All results below come from a machine-learned surrogate that estimates what the named method would give; none is a calculation or measurement. Some random noise has been added.

Applied to Ge substituting for Si adjacent to one Cl atom in place of a host Si atom in Si, estimated HSE06 gives the neutral binding energy (referenced to the two isolated neutral defects, positive if pairing is favoured) as 0.36 eV.
Applied to SiGe, ordered as zinc blende (the real alloy is random) containing the W_i defect and Ca on the Si sublattice as nearest neighbours, estimated HSE06 gives the pair dissociation energy (energy needed to split the neutral pair into isolated neutral defects) as about 2.05 eV.
Evaluating the defect binding energy (pair and separate parts all uncharged, positive means bound) for the nearest-neighbour pair of substitutional Ru on the Ge site and an extra N atom between lattice sites in SiGe with estimated HSE06 gives about 1.32 eV.
The capture energy (drop in energy on adding one neutral interstitial to the neutral cluster) for the defect in silicon made by adding an extra Au atom between lattice sites to a cluster of four Sn substituted next to a vacancy, according to estimated HSE06, is 2.5 eV.
As for a complex of Mg occupying one Ge site and one Zr atom in place of a host Ge atom at nearest-neighbour separation in SiGe (F-43m), the defect-pair binding energy (all species neutral, positive for attraction) with estimated HSE06 comes out at about 1.54 eV.
Within estimated HSE06, the pair stabilization energy (energy saved by combining two neutral defects into a neutral complex) for silicon with Cu occupying one Si site sitting right next to one Sn atom in place of a host Si atom comes to 0.4 eV.
Estimated HSE06 puts the neutral binding energy (referenced to the two isolated neutral defects, positive if pairing is favoured) for the nearest-neighbour configuration of the O-on-Ge substitution and vanadium at an interstitial site in SiGe at 2.6 eV.
Note on the S_i defect bound to a vacant site bordered by two Be in substitutional positions in Ge (Fd-3m): attachment energy (one extra neutral interstitial joining a neutral cluster, positive if bound) with estimated HSE06 is 5.04 eV.
In this work, the neutral binding energy (referenced to the two isolated neutral defects, positive if pairing is favoured) for a pair of adjacent defects in SiGe (F-43m) comprising the Be-on-Ge substitution and Ta occupying one Ge site at the estimated HSE06 level is about 1.1 eV.
The predicted binding energy (drop in energy from two distant neutral defects to one neutral pair) for a single Ni interstitial immediately neighbouring an extra Pt atom between lattice sites in SiGe, using estimated HSE06, is 0.8 eV.
In the estimated HSE06 description of O at an interstitial site held at the vacancy-dopant cluster As3V in Ge (Fd-3m) (remark: all defects neutral), the binding energy of the added interstitial is about 0.8 eV.
With the estimated HSE06 functional, the total binding energy (fully separated minus clustered, neutral charge states throughout) for a vacancy with one S and one Al on neighbouring lattice sites in Si works out to 4.2 eV.
Estimated HSE06 puts the trapping energy (energy released when the neutral cluster binds one more neutral interstitial) for the defect in silicon made by adding a single Au interstitial to the vacancy-dopant cluster Sn3V at about 3.2 eV.
For the complex formed when interstitial B joins a vacancy decorated with one Ga on adjacent substitutional sites in Si, estimated HSE06 gives the trap binding energy (last interstitial only, all species neutral, positive if trapped) as 6.3 eV.
If you need the pair binding energy for one Sr atom in place of a host Si atom in the first coordination shell of the Cr_i defect in SiGe, ordered as zinc blende (the real alloy is random) (remark: all defects neutral), estimated HSE06 gives 2.4 eV.
